ML-r²SCAN gives Sr3ScInSb4 (space group P212121) an electronic permittivity of 10.4.

ML-r2SCAN with hybrid band edges gives Zr₀.₆Sc₀.₄O₁.₈ in contact with Si (remark: a learned potential made the glass; this method failed a lab check) an electron barrier of 1.26 eV.

ML-r²SCAN gives the (110) surface of hafnium molybdenum rhenium nitride (HfMoRe₂N₆) (space group Amm2) a work function of 4.79 eV.

ML-r2SCAN+rVV10 with HSE06 band edges gives a film of V(110) on SrHfO₃(001) an electron barrier of 1.07 eV.

ML-r2SCAN+rVV10 predicts that YSe(100) [Fm3̄m]/NbBO₄(110) [I4₁/amd] (remark: this method failed a lab check) has a work of separation of 1.60 J/m².

ML-r2SCAN+U predicts that chromium titanium oxide (Cr₃Ti₅O₁₆) (space group Cm) has a mean electron mass of 9.2 m_e.

ML-r2SCAN+rVV10 predicts that K2Rb3H4I3Cl8 (space group P-1) has a mean electron mass of 1.66 m_e.

ML-r²SCAN gives the (110) surface of ScNbCd₂Sb₂O₁₁ (space group P1̄) a surface energy of 1.13 J/m2.

ML-r²SCAN predicts that Mg2CrO4 (space group Fd-3m) has a shear modulus of 82 GPa.

ML-r²SCAN predicts that the Y-La-Co compound YLaCo₄ (space group Immm) has a phonon-limited resistivity at 300 K of 51 μΩ cm.

ML-r2SCAN with HSE06 band edges gives In on Sn's site in Ag2SnGeS4 (space group Pmn21) (in the growth that favours it most) (remark: further charges may be stable) a formation energy with Fermi level in mid gap of 0.86 eV.

ML-r2SCAN with HSE06's shift gives amorphous zirconium barium bismuth oxide (Ba/(Zr+Ba+Bi) = 0.46, Bi/(Zr+Ba+Bi) = 0.04) (remark: a learned potential made the glass; this method failed a lab check) an estimated Tauc gap of 4.70 eV.

ML-r2SCAN+rVV10 gives amorphous Hf67Te19Si14 oxide (remark: a learned potential made the glass) a density of 7.46 g/cm³.

ML-r²SCAN predicts that the Sb_Y–Y_Sb double antisite in YSbO₄ (space group I4₁/a) (charge: 0) has an energy to exchange two nearby atoms of 2.72 eV.

ML-r²SCAN gives the (112) surface of Zr-Rh-Ir compound Zr₆Rh₅Ir (space group Immm) an adsorption energy of H by r2SCAN of -0.83 eV.

ML-r2SCAN+rVV10 predicts that amorphous PSiON (22.5 at.% P, 14.4 at.% Si, 18.9 at.% O and 44.1 at.% N) (remark: a learned potential made the glass) has a Young's modulus of 167 GPa.